Machine-learning estimates, not calculations

crystal	theory	interfacial work of separation [J m⁻²]
Fm-3m Ir (100) on Pm-3n Nb3Au (100)	ML-estimated r2SCAN+rVV10	6.07
Im-3m Mo(111) on Pbcn V2C(010)	ML-estimated r2SCAN+rVV10	5.18